Neural-network predictions (not first-principles results).

compound	theory	remark	electron barrier [eV]
Pm-3m PrHg(110) on Pnma GeS(100)	ML-r²SCAN+rVV10 with HSE06 band edges	this method failed a lab check; 4f levels left out	0.51
P63/mmc Os(10-10) on Cmc21 Al4CO4(010)	ML-r²SCAN+rVV10 with HSE06 band edges	this method failed a lab check	2.16
P6̄m2 WC(101̄0) on P4₂/mbc SeO₂(100)	ML-r²SCAN+rVV10 with HSE06 band edges	this method failed a lab check	1.95
P6̄m2 MoP(101̄0) on C2/m In₂Ge₂O₇(110)	ML-r²SCAN+rVV10 with HSE06 band edges	this method failed a lab check	0.16
Pm3̄m LaPd₃(110) on F4̄3m BeTe(110)	ML-r²SCAN+rVV10 with HSE06 band edges	this method failed a lab check	1.60
Fm3̄m Ag(100) on C2/m BTe₂(101̄)	ML-r²SCAN+rVV10 with HSE06 band edges	this method failed a lab check	0.58
Fd3̄m LaNi₂(100) on Pm3̄m LaAlO₃(100)	ML-r²SCAN+rVV10 with HSE06 band edges	this method failed a lab check	0.73
Fm-3m ThN(100) on I4/mmm Sr2TiO4(001)	ML-r²SCAN+rVV10 with HSE06 band edges	this method failed a lab check	-0.02
P6/mmm YGa₂(0001) on F4̄3m GaP(110)	ML-r²SCAN+rVV10 with HSE06 band edges	this method failed a lab check	1.27
I4/mmm NbPd₃(112) on F4̄3m AlP(111)A	ML-r²SCAN+rVV10 with HSE06 band edges	this method failed a lab check	0.81
R-3m Bi(0001) on I-42m Cu2HgSiTe4(001)	ML-r²SCAN+rVV10 with HSE06 band edges	this method failed a lab check	0.21
Pm-3m FeCo(110) on P-42m AgIn5Se8(001)	ML-r²SCAN+rVV10 with HSE06 band edges	this method failed a lab check	0.62
P-31c Ti6O(0001) on Pnma Cd2GeAs4(001)	ML-r²SCAN+rVV10 with HSE06 band edges	this method failed a lab check	0.59
Pm3̄m FeNi₃(111) on P6₃mc GaN(101̄0)	ML-r²SCAN+rVV10 with HSE06 band edges	this method failed a lab check	1.36
C2/m TaSb₂(201̄) on P2₁/c BaO₂H₂(001)	ML-r²SCAN+rVV10 with HSE06 band edges	this method failed a lab check	3.85
Pm3̄m HoHg(110) on Ibam Ba₂ZnAs₂(010)	ML-r²SCAN+rVV10 with HSE06 band edges	this method failed a lab check; 4f levels left out	0.13
P3̄m1 SiTe₂(0001) on I4̄2d ZnSnP₂(110)	ML-r²SCAN+rVV10 with HSE06 band edges	this method failed a lab check	1.05
P3̄m1 NiTe₂(0001) on P2₁ HfZrO₄(102) [ferroelectric hafnia (210)]	ML-r²SCAN+rVV10 with HSE06 band edges	this method failed a lab check	2.99
P6₃/mmc Zr(0001) on Pnma La₂TiO₅(100), lattice match 3	ML-r²SCAN+rVV10 with HSE06 band edges	this method failed a lab check	0.70
Fm3̄m Au(111) on R3̄m RbHoSe₂(101̄4)	ML-r²SCAN+rVV10 with HSE06 band edges	this method failed a lab check; 4f levels left out	1.22
P6₃/mmc Tb(101̄0) on C2/c PaCl₅(110)	ML-r²SCAN+rVV10 with HSE06 band edges	this method failed a lab check; 4f levels left out	0.32
I4/mmm VNi₃(101) on Pnma SnS(100)	ML-r²SCAN+rVV10 with HSE06 band edges	this method failed a lab check	0.23
Fm3̄m TaN(100) on Fm3̄m CaS(100)	ML-r²SCAN+rVV10 with HSE06 band edges	this method failed a lab check	0.45
Pmmn Ag₃Sn(001) on Pmc2₁ InGaN₂(010) [wurtzite (10-10)]	ML-r²SCAN+rVV10 with HSE06 band edges	this method failed a lab check	0.20